Neural-network predictions for materials that may not exist (not first-principles results)

Calculations on P vacancy in Ca5Ga2P6 [Pbam] with ML-HSE (remark: further charges may be stable) yield a (−/0) defect level above the top of the valence band of 0.7 eV. With ML-HSE, we obtain for Li on Ca's site in CaSiN2 [Pbca] (remark: further charges may be stable) a (−/0) defect level above the top of the valence band of 0.3 eV. With ML-DD-RSH-CAM, we obtain for O vacancy in C12H10N4O2 [P21/c] (remark: further charges may be stable) a (−/0) defect level above the top of the valence band of 3.9 eV. Calculations on a N vacancy in MgSi7N10 [No. 7] with ML-HSE (remark: further charges may be stable) yield a (−/0) defect level above the top of the valence band of 3.5 eV.